# A fitted model's guesses for real and hypothetical materials (not calculations)

We ran ML-r²SCAN on the (11-20) facet of Ta4C2TeSe (P-6m2) and found that its work function is 3.86 eV.
We ran an ML model of a dielectric-dependent hybrid + spin-orbit coupling on the Sr0.5Pb0.5Zr0.5Hf0.5O3/AgTa0.5Nb0.5O3 heterojunction on SrTiO3(001) (remark: this method failed a lab check) and found that its hole barrier from the first layer into the second is 0.28 eV.
We ran ML-r²SCAN on Sn3Ni4La2Ge (P-4m2) and found that its plasma frequency is 4.21 eV.
We ran ML-HSE06 + spin-orbit coupling on the GaAsP (P fraction 0.4375)/AlP heterojunction on GaAs(001) (remark: this method failed a lab check) and found that its electron barrier from the first layer into the second is -0.58 eV.
When Mo3Au on an a-SiO2 substrate is calculated with ML-r²SCAN (remark: a learned potential made the glass), the unrelaxed work of separation is 0.64 J/m².
When Ca3Sn5 (P63/mmc) is calculated with ML-r²SCAN, the phonon-limited resistivity at 300 K is 64 μΩ cm.
We ran ML-r2SCAN+rVV10 on the (21-34) facet of PdInS2 (R-3m) and found that its surface energy is 0.64 J/m2.
When a-Ge55Te39Si6 is calculated with ML-r²SCAN (remark: a learned potential made the glass), the static dielectric constant is 25.7.